# A fitted model's guesses for known or invented materials

crystal; theory; remark; threshold-voltage change (ΔV_TH) [V]
amorphous SiO2/HfO2 with an oxide layer of 50% W and 50% P; ML-r²SCAN; "a learned potential made the glass; this method failed a lab check; the HfO2 is largely crystalline"; -0.342
a-SiO₂/a-HfO₂ interface with Sr–Ba oxide interlayer (cation ratio 75:25); ML-r²SCAN; "a learned potential made the glass; this method failed a lab check; the HfO2 is largely crystalline"; -1.231
a-SiO₂/a-HfO₂ interface with La–Nb oxide interlayer (cation ratio 50:50); ML-r²SCAN; "a learned potential made the glass; this method failed a lab check; the HfO2 is largely crystalline"; -0.374
a-SiO₂/a-HfO₂ interface with Pm–Eu oxide interlayer (cation ratio 75:25); ML-r²SCAN; "a learned potential made the glass; this method failed a lab check; the HfO2 is largely crystalline"; -0.519
a-SiO₂/a-HfO₂ interface with Y–V oxide interlayer (cation ratio 75:25); ML-r²SCAN; "a learned potential made the glass; this method failed a lab check; the HfO2 is largely crystalline"; -0.314
a-SiO₂/a-HfO₂ interface with Ho–In oxide interlayer (cation ratio 50:50); ML-r²SCAN; "a learned potential made the glass; this method failed a lab check; the HfO2 is largely crystalline"; -0.225
a-SiO₂/a-HfO₂ interface with Ac–Ti oxide interlayer (cation ratio 75:25); ML-r²SCAN; "a learned potential made the glass; this method failed a lab check; the HfO2 is largely crystalline"; -0.493
a-SiO₂/a-HfO₂ interface with Sr–V oxide interlayer (cation ratio 50:50); ML-r²SCAN; "a learned potential made the glass; this method failed a lab check; the HfO2 is largely crystalline"; -0.622
a-SiO₂/a-HfO₂ interface with Po–Nb oxide interlayer (cation ratio 50:50); ML-r²SCAN; "a learned potential made the glass; this method failed a lab check; the HfO2 is largely crystalline"; -0.790
a-SiO₂/a-HfO₂ interface with Cs–Gd oxide interlayer (cation ratio 50:50); ML-r²SCAN; "a learned potential made the glass; this method failed a lab check; the HfO2 is largely crystalline"; -1.185
(Ba,Sc)O_x-inserted amorphous SiO₂/HfO₂ at a cation dose of 3.6×10¹⁴ cm⁻² (50% Ba, 50% Sc); ML-r²SCAN; "a learned potential made the glass; this method failed a lab check; the HfO2 is largely crystalline"; -0.869
a-SiO₂/a-HfO₂ interface with B–Al oxide interlayer (cation ratio 75:25); ML-r²SCAN; "a learned potential made the glass; this method failed a lab check; the HfO2 is largely crystalline"; -0.107
amorphous SiO2/HfO2 with an oxide layer of 75% La and 25% Ba; ML-r²SCAN; "a learned potential made the glass; this method failed a lab check; the HfO2 is largely crystalline"; -0.889
a-SiO₂/a-HfO₂ interface with Ga–Sn oxide interlayer (cation ratio 50:50); ML-r²SCAN; "a learned potential made the glass; this method failed a lab check; the HfO2 is largely crystalline"; 0.045
(Ba,Ca)O_x-inserted amorphous SiO₂/HfO₂ at a cation dose of 3.6×10¹⁴ cm⁻² (50% Ba, 50% Ca); ML-r²SCAN; "a learned potential made the glass; this method failed a lab check; the HfO2 is largely crystalline"; -1.181
a-SiO₂/a-HfO₂ interface with Ga–Tm oxide interlayer (cation ratio 50:50); ML-r²SCAN; "a learned potential made the glass; this method failed a lab check; the HfO2 is largely crystalline"; -0.078